Estimates from a network trained on simulations for materials that may not exist

Mo(110) on a Ca-terminated CaSnO3(010) (orthorhombic perovskite type) substrate; ML-r2SCAN+rVV10 (remark: this method failed a lab check); work of separation: 1.35 J/m2